# Approximate values from a learned model for real and hypothetical materials (not simulated directly)

[ML-HSE06 + SOC] Ga0.5625Al0.4375As0.75P0.25/InP interface, strained to GaP (110) (remark: this method failed a lab check): valence band step from InP to Ga0.5625Al0.4375As0.75P0.25 = -0.15 eV
[ML-HSE06 + SOC] Al0.25Ga0.75As0.6875P0.3125/Ge interface, strained to InP (001) (remark: this method failed a lab check): valence band step from Ge to Al0.25Ga0.75As0.6875P0.3125 = -0.68 eV
[ML-HSE06 + SOC] In0.9375Ga0.0625As/GaAs0.25P0.75 on InP(001) (remark: this method failed a lab check): valence band step from GaAs0.25P0.75 to In0.9375Ga0.0625As = 0.13 eV
[ML-HSE06 + SOC] GaP/AlGaP (12.5% Al) interface, strained to In0.0625Al0.9375P (110) (remark: this method failed a lab check): valence band step from Al0.125Ga0.875P to GaP = 0.08 eV
[ML-HSE06 + SOC] GaAs/MgSSe (18.75% Se) interface, strained to In0.25Al0.75As (001) (remark: this method failed a lab check): valence band step from MgS0.8125Se0.1875 to GaAs = 2.29 eV
[ML-HSE06 + SOC] In0.5Ga0.5As0.125Sb0.875/AlSb on GaSb(001) (remark: this method failed a lab check): valence band step from AlSb to In0.5Ga0.5As0.125Sb0.875 = 0.51 eV
[ML-HSE06 + SOC] Si0.21875Ge0.78125/Si0.875Ge0.125 on Si0.25Ge0.75(001) (remark: this method failed a lab check): valence band step from Si0.875Ge0.125 to Si0.21875Ge0.78125 = 0.36 eV
[ML-HSE06 + SOC] In0.875Ga0.125As0.5Sb0.5/In0.25Ga0.75As0.5Sb0.5 interface, strained to GaSb (110) (remark: this method failed a lab check): valence band step from In0.25Ga0.75As0.5Sb0.5 to In0.875Ga0.125As0.5Sb0.5 = 0.07 eV
[ML-HSE06 + SOC] AlGaAs (56.25% Al)/GaAsP (31.25% P) interface, strained to GaAs (001) (remark: this method failed a lab check): valence band step from GaAs0.6875P0.3125 to Al0.5625Ga0.4375As = -0.24 eV
[ML-HSE06 + SOC] In0.1875Al0.1875Ga0.625As0.5Sb0.5/AlAs interface, strained to In0.277Al0.723As (110) (remark: this method failed a lab check): valence band step from AlAs to In0.1875Al0.1875Ga0.625As0.5Sb0.5 = 1.05 eV
[ML-HSE06 + SOC] MgS/InAsSb (12.5% Sb) interface, strained to GaSb (110) (remark: this method failed a lab check): valence band step from InAs0.875Sb0.125 to MgS = -2.13 eV
[ML-HSE06 + SOC] Zn0.6875Cd0.3125Se/Al0.6875Ga0.3125As0.5625P0.4375 on Ge(110) (remark: this method failed a lab check): valence band step from Al0.6875Ga0.3125As0.5625P0.4375 to Zn0.6875Cd0.3125Se = -0.35 eV
[ML-HSE06 + SOC] InAs0.375P0.625/Hg0.6875Zn0.3125S0.375Te0.625 on GaSb(110) (remark: this method failed a lab check): valence band step from Hg0.6875Zn0.3125S0.375Te0.625 to InAs0.375P0.625 = -0.18 eV
[ML-HSE06 + SOC] InGaAs (6.25% In)/AlGaP (31.25% Al) interface, strained to Al0.5625Ga0.4375P (001) (remark: this method failed a lab check): valence band step from Al0.3125Ga0.6875P to In0.0625Ga0.9375As = 0.94 eV
[ML-HSE06 + SOC] GaSb/In0.5625Ga0.4375As0.5Sb0.5 interface, strained to InAs (001) (remark: this method failed a lab check): valence band step from In0.5625Ga0.4375As0.5Sb0.5 to GaSb = 0.22 eV
[ML-HSE06 + SOC] InAs/In0.0625Ga0.9375Sb on Al0.8125Ga0.1875Sb(001) (remark: this method failed a lab check): valence band step from In0.0625Ga0.9375Sb to InAs = -0.54 eV